These calculated values have been blurred a little, so none is exact

We ran approximate HSE06 on the F–F complex (F_O–F_O) in bixbyite In₂O₃ and found that its complex binding energy (positive if bound) for (F_O-F_O)•• from F_O• + F_O• is -0.59 eV. When the Zr–H complex (Zr_Al–Hᵢ) in wurtzite AlN (P6₃mc, No. 186) is calculated with approximate HSE06, the complex binding energy (positive if bound) for (Zr_Al-Hᵢ)′ from Zr_Al× + Hᵢ′ is 1.26 eV. We ran approximate HSE06 on P on Si's site next to interstitial H in 4H-SiC (P63mc) and found that its complex binding energy (positive if bound) for (P_Si-Hᵢ)•• from P_Si• + Hᵢ• is -0.3 eV. When Lu on Hf's site next to Sc on Hf's site in monoclinic HfO2 (P21/c) is calculated with approximate HSE06, the complex binding energy (positive if bound) for neutral defects is 0.75 eV. We ran approximate HSE06 on the vacancy–vacancy complex (v_B–v_N) in hexagonal BN (remark: the host may rearrange around v_B–v_N(-2); v_B can rearrange into a lower defect) and found that its complex binding energy (positive if bound) for (v_B-v_N)′′ from v_B′′ + v_N× is 5.84 eV. We ran approximate HSE06 on the Cl–O complex (Cl_O–Oᵢ) in alpha-Al₂O₃ and found that its complex binding energy (positive if bound) for (Cl_O-Oᵢ)′ from Cl_O• + Oᵢ′′ is 1 eV. When Ta on Hf's site next to Y on Zr's site in HfZrO4 (Pc) (an ordered alloy) is calculated with approximate HSE06 (remark: some electrons of Ta_Hf–Y_Zr(-3) may be the host's own), the complex binding energy (positive if bound) for (Ta_Hf-Y_Zr)′′′ from Ta_Hf′′ + Y_Zr′ is -0.04 eV. When the S–H complex (S_N–Hᵢ) in wurtzite GaN is calculated with approximate HSE06, the complex binding energy (positive if bound) for neutral defects is 1.57 eV. We ran approximate HSE06 on the Ga–H complex (Ga_Ge–Hᵢ) in rutile GeO₂ (P4₂/mnm, No. 136) and found that its complex binding energy (positive if bound) for neutral defects is 5.07 eV. When the Ga–vacancy complex (Ga_Mg–v_Mg) in rock-salt MgO is calculated with approximate HSE06, the complex binding energy (positive if bound) for (Ga_Mg-v_Mg)•• from Ga_Mg• + v_Mg• is -0.14 eV. We ran approximate HSE06 on Ge on C's site next to a vacancy of C in C (Fd-3m) and found that its complex binding energy (positive if bound) for (Ge_C-v_C)′ from Ge_C× + v_C′ is 6.22 eV. When the Si–vacancy complex (Si_Ga–v_O) in beta-Ga₂O₃ is calculated with approximate HSE06, the complex binding energy (positive if bound) for neutral defects is -0.79 eV.